Machine-learning estimates, not calculations

Q: What does estimated r2SCAN+rVV10 give for AlGaN2(100) [Pmc21] [wurtzite (11-20)] with a WSe2(0001) [P63/mmc] overlayer?
A: The separation work is 0.38 J/m^2.